formula & theory & remark & Young's modulus [GPa] \\
\hline
melt-quenched amorphous H$_{30}$Si$_{46}$N$_{24}$ (density 2.596 g/cm³) & ML-r2SCAN+rVV10 & a learned potential made the glass & 147 \\
melt-quenched amorphous Sb$_{46}$Ag$_{54}$ & ML-r2SCAN+rVV10 & a learned potential made the glass & 42.8 \\
amorphous Y22Sb8Se70 & ML-r2SCAN+rVV10 & a learned potential made the glass & 31.8 \\
amorphous Sn63Ga19Zn18 oxide & ML-r2SCAN+rVV10 & a learned potential made the glass & 124 \\
melt-quenched amorphous 27.4Ta$_{2}$O$_{5}$–40.8HfO$_{2}$–31.8GeO$_{2}$ (mol%) & ML-r2SCAN+rVV10 & a learned potential made the glass & 94 \\
amorphous As48Se12Sn15Te25 & ML-r2SCAN+rVV10 & a learned potential made the glass & 24.8 \\
melt-quenched amorphous 32La$_{2}$O$_{3}$–28Al$_{2}$O$_{3}$–40SiO$_{2}$ (mol%) & ML-r2SCAN+rVV10 & a learned potential made the glass & 86 \\
melt-quenched amorphous In$_{8}$Te$_{67}$Se$_{25}$ & ML-r2SCAN+rVV10 & a learned potential made the glass & 19.9 \\
melt-quenched amorphous Ag$_{27}$Se$_{56}$S$_{17}$ & ML-r2SCAN+rVV10 & a learned potential made the glass & 27.1 \\
melt-quenched amorphous 69TeO$_{2}$–27SnO$_{2}$–4ZnO (mol%) & ML-r2SCAN+rVV10 & a learned potential made the glass & 55 \\
melt-quenched amorphous 84Al$_{2}$O$_{3}$–16P$_{2}$O$_{5}$ (mol%) & ML-r2SCAN+rVV10 & a learned potential made the glass & 132 \\
amorphous Co76Ta12P12 & ML-r²SCAN & a learned potential made the glass; the modulus is about 15% above a fully relaxed glass's & 170 \\